Approximate values from a learned model for materials that may not exist (not simulated directly).

With ML-r2SCAN meta-GGA, we obtain for CaScIO6 in P312 (temperature: 300) a mean lattice thermal conductivity with one isotope of each element at 300 K by the Boltzmann equation in r2SCAN of 7.2 W/(m K). Calculations on strontium sulfate in P6422 (temp. 300 K) with ML-r2SCAN meta-GGA yield an isotopically pure lattice thermal conductivity of 2.23 W/(m K). With ML-r2SCAN meta-GGA, we obtain for Na3ReO5 in P3121 (temp. 300 K) an isotopically pure lattice thermal conductivity of 1.15 W/(m K). Calculations on MgGaSN in Pna21 (temperature: 300) with ML-r2SCAN meta-GGA yield a mean lattice thermal conductivity with one isotope of each element at 300 K by the Boltzmann equation in r2SCAN of 35 W/(m K).